Values estimated by a neural network for possibly hypothetical materials (not simulated directly)

We ran ML-DFT (r2SCAN) on FeMg2Sc9 [R-3m] and found that its imaginary part of the interband dielectric function at 5 eV is 4.72.
We ran ML-DFT (r2SCAN) on YCa4Pt [Immm] and found that its imaginary part of the interband dielectric function at 5 eV is 3.60.